Predictions of a model fitted to DFT for real and hypothetical materials:

We ran ML-r2SCAN on a neutral S vacancy (VS) in orthorhombic Cs₂Pd₃S₄ in Fmmm, #69 (S-rich) and found that its formation enthalpy is 2.37 eV.

When a neutral Ge vacancy in Co2GeNi2 in Cmmm (Ge-rich) is calculated with ML-r2SCAN, the formation enthalpy is 1.75 eV.